{"compound": "Sb2OF8", "space_group": "C2/c", "system": "interstitial Rh", "method": "an ML model of the study of a defect (r2SCAN+rVV10, against HSE06's band edges)", "remark": "further charges may be stable", "ΔH_f of the defect at E_F = E_VBM + E_g/2 in its most favorable growth limit [eV]": 1.2}
{"compound": "CaBi2O4", "space_group": "C2/m, #12", "system": "Cl substituting for O (Cl_O), growth conditions giving the lowest defect formation energy", "method": "ML-r2SCAN+rVV10 with HSE06 band edges", "remark": "further charges may be stable", "formation energy for E_F in the middle of the band gap [eV]": 0.8}